YWN3 (space group R3c) by ML-DFT (r2SCAN) -> max. longitudinal piezo voltage constant g 81 mV m/N
ZnInLaTeSe3 (space group P1) by ML-r2SCAN+rVV10 and r2SCAN -> max. longitudinal piezo voltage constant g 90 mV m/N
CaAgP (space group P63mc) by ML-r2SCAN+rVV10 and r2SCAN -> max. longitudinal piezo voltage constant g 39 mV m/N
Li6LaAs3 (space group P1) by ML-DFT (r2SCAN) -> max. longitudinal piezo voltage constant g 43 mV m/N
MgZnSi2As4 (space group I-4) by ML-DFT (r2SCAN) -> max. longitudinal piezo voltage constant g 5 mV m/N
Pb2(BO3)Br (space group P321) by ML-DFT (r2SCAN) -> max. longitudinal piezo voltage constant g 18 mV m/N
AgGa3P2S2 (space group P-4m2) by ML-r2SCAN+rVV10 and r2SCAN -> max. longitudinal piezo voltage constant g 16 mV m/N
Cu2HgSiSe2S2 (space group Fmm2) by ML-DFT (r2SCAN) -> max. longitudinal piezo voltage constant g 54 mV m/N
Ta2Al3VGa3N11 (space group C2) by ML-DFT (r2SCAN) -> max. longitudinal piezo voltage constant g 28 mV m/N
Ag3Ga2AlSe6 (space group I-4) by ML-DFT (r2SCAN) -> max. longitudinal piezo voltage constant g 70 mV m/N
ordered ZnTe0.75Se0.25 (space group Pmm2) by ML-r2SCAN+rVV10 and r2SCAN -> max. longitudinal piezo voltage constant g 4 mV m/N
Sc3FeAlS7 (space group P63) by ML-r2SCAN and HSE06 -> max. longitudinal piezo voltage constant g 51 mV m/N
YAlN2 (space group Pna21) by ML-DFT (r2SCAN) -> max. longitudinal piezo voltage constant g 162 mV m/N
BiPO4 (space group P3121) by ML-DFT (r2SCAN) -> max. longitudinal piezo voltage constant g 102 mV m/N
Cu3TaTeO3 (space group R3m) by ML-DFT (r2SCAN) -> max. longitudinal piezo voltage constant g 68 mV m/N
BaAu2SiO3S (space group P1) by ML-r2SCAN+rVV10 and r2SCAN -> max. longitudinal piezo voltage constant g 72 mV m/N
Ca2NbPO7 (space group Cm) by ML-DFT (r2SCAN) -> max. longitudinal piezo voltage constant g 81 mV m/N
BeMgFe4O8 (space group F-43m) by ML-r2SCAN+U and HSE06 -> max. longitudinal piezo voltage constant g 6 mV m/N
Au2HgSiSe2S2 (space group C2) by ML-DFT (r2SCAN) -> max. longitudinal piezo voltage constant g 123 mV m/N
SrAlF5 (space group P21) by ML-DFT (r2SCAN) -> max. longitudinal piezo voltage constant g 145 mV m/N
Cs4BaSrPb10 (space group Aea2) by ML-DFT (r2SCAN) -> max. longitudinal piezo voltage constant g 48 mV m/N
Mg4Cd2In6S15 (space group P21) by ML-r2SCAN+rVV10 and r2SCAN -> max. longitudinal piezo voltage constant g 97 mV m/N
Li8SiO6 (space group P63cm) by ML-DFT (r2SCAN) -> max. longitudinal piezo voltage constant g 10 mV m/N
Zn2Fe2OSe3 (space group P-4m2) by ML-r2SCAN and PBEsol+U -> max. longitudinal piezo voltage constant g 24 mV m/N